Surrogate-model predictions

According to ML-r²SCAN+rVV10, CsCl-type ThTe(110) on an orthorhombic SrNbO3(010) substrate has a work of interfacial separation of 1.86 J/m^2.
According to ML-r²SCAN+rVV10, Pmmn Cu3Al(021) on R3m InSe(0001) (remark: this method failed a lab check: work of separation) has a work of interfacial separation of 0.5 J/m^2.
According to ML-r²SCAN+rVV10, fcc Cu(111) on a hexagonal TaSi2(10-10) substrate has a work of interfacial separation of 3.04 J/m^2.
At the ML-r²SCAN+rVV10 level, rhombohedral Ba2PCl(0001) on a cubic AlAs(111)A substrate shows a work of interfacial separation of 0.71 J/m^2.
According to ML-r²SCAN+rVV10, P63/mmc La(0001) on P4/mbm Mo3B2(110) has a work of interfacial separation of 3.39 J/m^2.
According to ML-r²SCAN+rVV10, orthorhombic MoP2(010) on a tetragonal NbPd3(101) substrate has a work of interfacial separation of 3.8 J/m^2.
According to ML-r²SCAN+rVV10, bcc W(110) on a cubic KCl(110) substrate (remark: this method failed a lab check: work of separation) has a work of interfacial separation of 0.47 J/m^2.
At the ML-r²SCAN+rVV10 level, hexagonal SrAs(10-10) on a half-Heusler LiZnN(110) substrate shows a work of interfacial separation of 1.22 J/m^2.
At the ML-r²SCAN+rVV10 level, tetragonal Ba2PbO4(112) on an orthorhombic Ba3P4(010) substrate shows a work of interfacial separation of 1.35 J/m^2.
According to ML-r²SCAN+rVV10, cubic Ni3Ge(111) on a trigonal V6C5(0001) substrate has a work of interfacial separation of 4.92 J/m^2.
According to ML-r²SCAN+rVV10, I4/mmm NbGa3(101) on P42/nmc ZrO2(101) (remark: this method failed a lab check: work of separation) has a work of interfacial separation of 0.91 J/m^2.
At the ML-r²SCAN+rVV10 level, rock-salt NaI(100) on a tetragonal Rb2HgO2(001) substrate shows a work of interfacial separation of 0.16 J/m^2.
According to ML-r²SCAN+rVV10, B-terminated aluminium diboride-type MgB2(10−14) covered by La(111) (remark: this method has passed no lab check, and failed one on pairs that react) has a work of separation (WoS) of 2.48 J/m^2.
At the ML-r²SCAN+rVV10 level, Cmcm ZrSi2(021) on Pm-3m YbIn(100) shows a work of interfacial separation of 2.21 J/m^2.
At the ML-r²SCAN+rVV10 level, Fm-3m TaN(100) on I4/mmm VNi3(001) shows a work of interfacial separation of 3.38 J/m^2.
According to ML-r²SCAN+rVV10, zircon-type YVO4(110) covered by Rh(001) (remark: this method failed a lab check: a work of adhesion's change between two substrates) has a work of separation (WoS) of 1.32 J/m^2.
According to ML-r²SCAN+rVV10, pyroxene-type BiGaO3(001) on a perovskite GdGaO3(100) substrate has a work of interfacial separation of 1.84 J/m^2.
At the ML-r²SCAN+rVV10 level, perovskite GdScO3(100) on a cubic CuBr(110) substrate shows a work of interfacial separation of 0.98 J/m^2.
According to ML-r²SCAN+rVV10, rhombohedral Bi(0001) on a rhombohedral Ca2AsI(0001) substrate (remark: this method failed a lab check: work of separation) has a work of interfacial separation of 0.23 J/m^2.
At the ML-r²SCAN+rVV10 level, tetragonal MnF2(110) on a zircon-type TbVO4(100) substrate shows a work of interfacial separation of 0.85 J/m^2.
At the ML-r²SCAN+rVV10 level, rhombohedral Ti8C5(01-12) on a hexagonal Pm(0001) substrate shows a work of interfacial separation of 2.55 J/m^2.
At the ML-r²SCAN+rVV10 level, rutile-type ZnF2(110) covered by Ce(001) (remark: this method failed a lab check: a work of adhesion's change between two substrates) shows a work of separation (WoS) of 1.74 J/m^2.
At the ML-r²SCAN+rVV10 level, cubic Cu3Au(100) on a tetragonal Dy2O2Te(102) substrate (remark: this method failed a lab check: work of separation) shows a work of interfacial separation of 1.36 J/m^2.
According to ML-r²SCAN+rVV10, CuAl2-type Ni2B(101) covered by K(110) (remark: this method has passed no lab check, and failed one on pairs that react) has a work of separation (WoS) of 1.35 J/m^2.
According to ML-r²SCAN+rVV10, Cmc21 SrBi2Ta2O9(100) on I-4 ZnIn2Se4(100) has a work of interfacial separation of 0.67 J/m^2.
At the ML-r²SCAN+rVV10 level, rhombohedral Ni3Se2(01-12) on a cubic NiAl(110) substrate shows a work of interfacial separation of 1.59 J/m^2.
According to ML-r²SCAN+rVV10, cubic YMg(111) on a hexagonal Ru(10-11) substrate has a work of interfacial separation of 3.64 J/m^2.
According to ML-r²SCAN+rVV10, cubic CsCl(100) on a tetragonal AgGaS2(101) substrate has a work of interfacial separation of 0.65 J/m^2.
According to ML-r²SCAN+rVV10, Fm-3m Fe3Al(111) on F-43m BeSe(111)A (remark: this method failed a lab check: work of separation) has a work of interfacial separation of 1.79 J/m^2.
At the ML-r²SCAN+rVV10 level, CsCl-type NdCd(100) on a cubic PbTe(110) substrate (remark: this method failed a lab check: work of separation) shows a work of interfacial separation of 1.78 J/m^2.
At the ML-r²SCAN+rVV10 level, tetragonal MgH2(100) on a half-Heusler YNiSb(100) substrate shows a work of interfacial separation of 1.38 J/m^2.
At the ML-r²SCAN+rVV10 level, Pbcn Mo2C(010) on Pm-3m ErMg(110) shows a work of interfacial separation of 3.68 J/m^2.